Estimates for ideal, clean interfaces

ZrNi3(0001) [P63/mmc] covered by Co2FeAl(111) [Fm-3m] was studied in estimated r2SCAN+rVV10, where its interfacial work of separation equals 3.9 J/m^2.
Within estimated r2SCAN+rVV10, F-43m AlSb(110) on R-3m AgScO2(01-12) is found to have an interfacial work of separation of 0.6 J/m^2.
I4/mmm Sr4As2O(001) on Pm-3m Ca3SnO(100) was studied in estimated r2SCAN+rVV10, where its interfacial work of separation equals 0.8 J/m^2.
GaGeTe(0001) [R-3m] covered by Pt2Si(101) [I4/mmm] was studied in estimated r2SCAN+rVV10 (remark: this method failed a lab check: work of separation), where its interfacial work of separation equals 1.1 J/m^2.
Within estimated r2SCAN+rVV10, TbAs(100) [Fm-3m] covered by PdAs2(110) [Pa-3] is found to have an interfacial work of separation of 1.1 J/m^2.
Within estimated r2SCAN+rVV10, NdGa2(10-11) [P6/mmm] covered by LaRh(010) [Cmcm] is found to have an interfacial work of separation of 1.9 J/m^2.
Within estimated r2SCAN+rVV10, SnSe2(0001) [P-3m1] covered by GaAs(111)B [F-43m] is found to have an interfacial work of separation of 0.4 J/m^2.
Cmcm NiB(110) on I4/m Hf5Te4(110) was studied in estimated r2SCAN+rVV10, where its interfacial work of separation equals 2.1 J/m^2.
CdTe(100) [F-43m] covered by InSb(100) [F-43m] was studied in estimated r2SCAN+rVV10, where its interfacial work of separation equals 0.7 J/m^2.
Au2O3(110) [Fdd2] covered by TiB(210) [Pnma] was studied in estimated r2SCAN+rVV10 (remark: this method failed a lab check: work of separation), where its interfacial work of separation equals 5.9 J/m^2.
PtF4(010) [Fdd2] covered by MoO2(010) [P21/c] was studied in estimated r2SCAN+rVV10 (remark: this method failed a lab check: work of separation), where its interfacial work of separation equals 1.7 J/m^2.
Within estimated r2SCAN+rVV10, Te2O5(001) [P21] covered by LiCl(100) [Fm-3m] is found to have an interfacial work of separation of 0.4 J/m^2.